These calculated values have been blurred a little, so none is exact

La2O3 (P-3m1), interstitial Si, q = +4, hexagonal; approximate HSE06 (remark: The lowest form's or the saddle's largest moves, in the smaller cell and then in HSE06, add up to over 0.8 Å, so HSE06's value is less sure); rate-limiting migration barrier (within the (0 0 1) plane) 3.06 eV
Si (No. 227), interstitial vanadium diffusion, diamond-cubic, charge state +2, unpaired electrons: 3; approximate HSE06; E$_{m}$ (3D) 1.53 eV
Y3Al5O12 (Ia-3d), Na migration by the interstitial mechanism, garnet, charge +1; approximate r2SCAN; migration barrier (along [1 -1 1]) 0.75 eV
InGaAs2, mobile interstitial Ni, q = 0, ordered zinc-blende; approximate HSE06; kinetic barrier to long-range diffusion (in all three dimensions) 0.99 eV
LaAlO3 (R-3c), interstitial helium diffusion, rhombohedral, charge 0; approximate HSE06; energy barrier for diffusion (excluding formation) (in all three dimensions) 0.45 eV
rutile GeO2, +2 state of mobile interstitial Ti; approximate r2SCAN (remark: At the highest saddle the closed shell isn't the lowest electronic state); migration barrier (along [0 0 1]) 2 eV
Al2O3, interstitial C atom in charge state -2, corundum; approximate HSE06; migration enthalpy (in all three dimensions) 1.96 eV
Co (P63/mmc), Mn migration by the vacancy mechanism, hcp, on Co's site, paired with a vacancy of Co; approximate r2SCAN; migration barrier (in all three dimensions) 0.55 eV
HfO2, Ag interstitial [+1], monoclinic; approximate r2SCAN; migration energy (in all three dimensions) 2.18 eV
ZrO2, Cl on the O site paired with a O vacancy [+1], monoclinic; approximate r2SCAN (remark: At the highest saddle the closed shell isn't the lowest electronic state); migration energy (within the (1 0 0) plane) 2.72 eV
rutile SnO2, +3 state of interstitial Mo atoms, unpaired electrons: 3; approximate r2SCAN (remark: At the lowest form or the saddle a carrier is only weakly bound, and spreads over much of the supercell; If the spin changes on the way, to 1 unpaired electrons, the barrier in r2SCAN could be as low as 1.38 eV; If the spin changes on the way, to 1 unpaired electrons, the barrier in HSE06 could be as low as 1.51 eV); energy barrier for diffusion (excluding formation) (along [1 0 0]) 1.88 eV
ZrSiO4 (I41/amd), migration of interstitial tungsten, zircon-type, charge +6; approximate HSE06; rate-limiting migration barrier (along [0 0 1]) 0.94 eV
rock-salt MgO, interstitially diffusing Pd carrying total charge 0; approximate r2SCAN; migration enthalpy (in all three dimensions) 0.16 eV
zinc-blende ZnTe, Ga_Zn with a neighbouring V_Zn in charge state -1; approximate r2SCAN; migration barrier (in all three dimensions) 1.24 eV
GaN (P63mc), Fe on Ga moving with a neighbouring V_Ga in charge state -3, wurtzite, unpaired electrons: 5; approximate r2SCAN; kinetic barrier to long-range diffusion (within the (0 0 1) plane) 1.98 eV
Nb (Im-3m), Mn hopping via vacancies, bcc, on Nb's site, paired with a vacancy of Nb; approximate r2SCAN; rate-limiting migration barrier (in all three dimensions) 1.16 eV
Ge (Fd-3m), migration of interstitial H, diamond-cubic, charge +1; approximate r2SCAN; diffusion barrier (in all three dimensions) 0.1 eV
NiSi2, vacancy-assisted Al on Ni sites (with V_Ni), fluorite-type; approximate r2SCAN (remark: In r2SCAN the search met a form with two or more host atoms on other elements' sites, 3.2 eV under the path's top); migration barrier (in all three dimensions) 3.38 eV
Rh, Zr_Rh-V_Rh pair, fcc; approximate r2SCAN; activation energy for migration (in all three dimensions) 1.67 eV
BN (F-43m), platinum migration by the interstitial mechanism, zinc-blende, charge 0; approximate r2SCAN; long-range migration barrier (in all three dimensions) 4.09 eV